Estimates, from a fitted model

Columns: ML-estimated lattice parameter a [ångströms]; ML-estimated room-temperature thermal conductivity [W/(cm K)]
FeCuCl4 (P-42c) 5.890 0.0169
ScHg5S4 (R3m) 5.125 0.0070
Ta0.82W0.18C (No. 225) 4.720 0.309
Br3N10Na13Ta4 (No. 225) 8.16 0.0182
Y6MnGe2Se14 (No. 143) 9.87 0.0104
Cu3AsS4Cl (No. 186) 7.11 0.0147
SrC2S2(OF)6 (No. 148) 5.790 0.0125
EuCo0.258Rh1.032Ni0.58P2 (No. 139) 4.473 0.068